1. Sc₂CuSe₄ in Fd3̄m: ML-r²SCAN estimated band-gap energy 0.00 eV